# Machine-learning estimates for real and hypothetical materials (not calculations)

crystalline Hf3FeN4 on amorphous ZrO2 with 2 O/nm² between them
functional: ML-r2SCAN meta-GGA
remark: a learned potential made the glass
unrelaxed work of separation: 4.64 J/m2

Al solute in Ta at 400 K
functional: ML-r2SCAN meta-GGA
GB segregation free energy: -0.58 eV

amorphous Ge38Si32Fe22B8 oxide
functional: ML-r2SCAN meta-GGA
remark: a learned potential made the glass
static dielectric constant: 5.62

C15P13N3 (P-1)
functional: ML-r²SCAN+rVV10
electron effective mass m*: 1.14 m0

BaSr6Ca7Ge7Au (Amm2)
functional: ML-r2SCAN meta-GGA
shear modulus μ: 25.4 GPa

dicobalt silicide (P-3m1), single Co ↔ Si site swap, charge: 0
functional: ML-r2SCAN meta-GGA
formation energy of a close antisite pair: 1.49 eV

Rb2BaSiTe4 (P2_12_12)
functional: ML-HSE06 hybrid DFT
estimated electronic band gap: 2.09 eV

amorphous Tm0.7Tb0.3O1.29N0.14 on GaN
functional: ML-r²SCAN with hybrid band edges
remark: a learned potential made the glass; this method failed a lab check; 4f levels left out
electron barrier height: 1.31 eV

CuZnIn (Imma), (1 0 1) surface plane
functional: ML-r2SCAN meta-GGA
surface energy: 0.80 J/m2

monoclinic ZrTe3(001)/orthorhombic Ca2SnO4(101)
functional: ML-r²SCAN+rVV10 with HSE06 band edges
remark: this method failed a lab check
n-SBH: 2.82 eV

manganese (P4_132), dilute Ta dopant
functional: ML-r2SCAN meta-GGA
heat of solution ΔH_sol from the pure element: 0.11 eV

Y3La3Bi4 (Cc)
functional: ML-r²SCAN+rVV10
compression modulus: 58 GPa

Ag2Al2Te3Se (C2), Ni dopant on an Al site (Ni_{Al})
functional: ML-r²SCAN+rVV10 with HSE06 band edges
remark: further charges may be stable
(+/0) thermodynamic transition level above the valence band edge: 0.13 eV

CuEr6S8 (Fm-3m)
functional: ML-GGA-PBEsol
intrinsic resistivity at 300 K: 29.4 micro-ohm cm

a-Hf0.48Mg0.34B0.18O1.57
functional: ML-r²SCAN+rVV10
remark: a learned potential made the glass
gravimetric density: 6.71 g/cm³

VNi6Cu (P-6m2), (0001) surface plane
functional: ML-r2SCAN meta-GGA
electron work function: 5.05 eV

Y3CTe (Pm-3m)
functional: ML-r2SCAN meta-GGA
intrinsic resistivity at 300 K: 57 micro-ohm cm

Al0.5625Ga0.4375As/In0.0625Ga0.9375As on GaAs(001)
functional: ML-HSE06 with spin–orbit coupling
remark: this method failed a lab check
CBO (In0.0625Ga0.9375As relative to Al0.5625Ga0.4375As): -0.42 eV

Zn3SSe2 (Cc), S on Zn's site
functional: ML-r²SCAN+rVV10 with HSE06 band edges
remark: further charges may be stable
(+/0) thermodynamic transition level above the valence band edge: 0.53 eV

CsSc(SO3)2 (Pnma)
functional: ML-r²SCAN+rVV10
compression modulus: 37.0 GPa

Ho(SO4)(OH) (P2_1/c)
functional: ML-HSE06 hybrid DFT
high-frequency dielectric constant ε∞: 2.88

RbAgGeF6 (P312)
functional: ML-r2SCAN meta-GGA
formation enthalpy: -2.50 eV per atom

Cu3Au(111) on a PtSi(111) substrate
functional: ML-r²SCAN+rVV10
remark: this method failed a lab check
interfacial cleavage energy: 2.63 J/m2

cubic Fe(100)/hexagonal C(0001) interface
functional: ML-r²SCAN+rVV10
remark: this method failed a lab check
work of separation (WoS): 0.73 J/m2